Estimates, from a fitted model

Columns: ML-estimated bulk modulus K [GPa]; ML-estimated atomic volume [Å³]; ML-estimated Debye temperature [K]
cubic Sc2Os2O7 (Fd-3m): 216, 11.09, 494
DyAsIr: 144, 18.75, 246
TaInRh4W2O16: 214, 11.12, 442
cubic Ni0.93In0.07 (Fm-3m): 177, 11.44, 415
CrSF: 42.5, 15.22, 385
Na2CS3: 19.4, 21.5, 249
PdNiTb: 121, 17.03, 256
MgH2TeO5: 77, 9.87, 495
FePd2H6: 103, 7.13, 356
Rb2PtBr6: 13.9, 31.6, 124
RhYBa3O6: 110, 15.99, 348
In0.698Pd0.892Au0.123Pt0.287: 152, 16.67, 224
PdBa2O4: 95, 16.38, 311
Ni0.16Co0.84Cr2O4: 202, 10.33, 557
NK4Pr4O6I: 61, 20.3, 292
Nb3O4: 221, 11.81, 545